# Predictions of a model fitted to DFT for materials that may not exist

Formula, Space group, System, Functional, Remark, Result
tantalum manganese iron carbide TaMnFe2C, P4/mmm, (110) surface plane, ML-r2SCAN+rVV10, -, surface energy 2.79 J/m²
potassium zirconium sulfide KZr2S3, P-3m1, (12-32) surface plane, ML-r2SCAN, -, E_vac − E_F 2.62 eV
nickel tantalum oxide Ni4Ta2O9, Pbcn, (110) surface plane, ML-r2SCAN, -, IP 5.98 eV
magnesium silver copper germanide Mg13Ag12Cu4Ge16, I-43m, -, ML-PBEsol, -, formation energy -0.09 eV/atom
FeGe6Ni5O18, P-1, -, ML-r2SCAN+U, -, estimated E_g 1.38 eV
"a-Ga–Si–Te (17 at.% Ga, 9 at.% Si and 74 at.% Te)", -, -, ML-HSE06, a learned potential made the glass, estimated band gap (tail states excluded) 1.40 eV
a-Si3H7 (ρ = 2.376 g/cm³), -, -, ML-r2SCAN+rVV10, a learned potential made the glass, Young's modulus (Y) 121 GPa
I8KLi2Mn2Rb, P-1, -, ML-r2SCAN+U+rVV10 and HSE06, -, ε_∞ 3.21